La2SiO4(CN2) (space group #2)
functional: ML-DFT-HSE06
predicted band gap: 5.3 eV

BiCuS2 (space group #12)
functional: ML-DFT-HSE06
predicted band gap: 1.2 eV

InCaPS4 (space group P21/m)
functional: ML-DFT-HSE06
predicted band gap: 2.4 eV

CeIn4Ga2Ir3O6 (space group #2)
functional: ML-DFT-HSE06
predicted band gap: 0.2 eV

Sr6Mn2Fe2O13 (space group Pc)
functional: ML-DFT-HSE06
predicted band gap: 2.2 eV

Nd3Nb2Bi3Se7O7 (space group #2)
functional: ML-DFT-HSE06
remark: 4f levels left out
predicted band gap: 1.3 eV

KTa(AlO3)2 (space group #148)
functional: ML-DD-r2SCANH with spin-orbit coupling
predicted band gap: 8.1 eV

La2O3 (space group Ia-3)
functional: ML-DFT-HSE06
predicted band gap: 4.9 eV

CsMgGaH6 (space group Imma)
functional: ML-DFT-HSE06
predicted band gap: 3.6 eV

InGe3N5 (space group #19)
functional: ML-DFT-HSE06
predicted band gap: 2.8 eV

C10H10I6CoSe2 (space group #2)
functional: ML-DFT-HSE06
predicted band gap: 2.3 eV

C6H16Cl2N12O (space group #7)
functional: ML-DFT-HSE06
predicted band gap: 5.4 eV

NbVO5 (space group #14)
functional: ML-GW (G0W0 from r2SCAN)
predicted band gap: 3.7 eV

Sc4TaCo8Bi8Os3 (space group #4)
functional: an ML model of an optimally tuned hybrid with spin-orbit coupling
predicted band gap: 0.5 eV

MoO2F2 (space group P21/c)
functional: ML-GW (G0W0 from r2SCAN)
predicted band gap: 5.8 eV

GaFe3Bi2P6 (space group #9)
functional: ML-DFT-HSE06
predicted band gap: 0.0 eV

ScSbO4 (space group #2)
functional: ML-DD-RSH-CAM with spin-orbit coupling
predicted band gap: 5.7 eV

Pb3SnO6 (space group #12)
functional: ML-DFT-HSE06
predicted band gap: 1.9 eV

Ba3Ta4O12 (space group #123)
functional: ML-DFT-HSE06
predicted band gap: 0.0 eV

ThFeIrGa (space group #216)
functional: ML-DFT-HSE06
predicted band gap: 0.0 eV

CdGa26P26S (space group #160)
functional: ML-DD-RSH-CAM with spin-orbit coupling
predicted band gap: 2.2 eV

TmAgTe2 (space group P3m1)
functional: ML-DFT-HSE06
remark: 4f levels left out
predicted band gap: 1.8 eV

Se10H11NO2 (space group #2)
functional: ML-DFT-HSE06
predicted band gap: 2.2 eV

Zr9Ti3Ni16Sb16 (space group #18)
functional: ML-DFT-HSE06
predicted band gap: 0.3 eV

Li3ZnNbO5 (space group #2)
functional: ML-DFT-HSE06
predicted band gap: 5.0 eV

BaSb2Te4 (space group #166)
functional: ML-GW (G0W0 from r2SCAN)
predicted band gap: 0.9 eV

Mg24PN15 (space group #159)
functional: ML-DFT-HSE06
predicted band gap: 2.0 eV

Ba9Sr3Ca4Si2Sn6 (space group Pbcn)
functional: ML-GW (G0W0 from r2SCAN)
predicted band gap: 0.7 eV

Cs2LiHgF5 (space group #4)
functional: ML-DD-r2SCANH with spin-orbit coupling
predicted band gap: 6.9 eV

Cd4Hg2Ge3Se8O2 (space group #14)
functional: ML-DFT-HSE06
predicted band gap: 1.6 eV

C3H4CuN3S (space group #14)
functional: ML-DFT-HSE06
predicted band gap: 3.9 eV

K6Cr6BrF23 (space group #8)
functional: an ML model of an optimally tuned hybrid with spin-orbit coupling
predicted band gap: 6.6 eV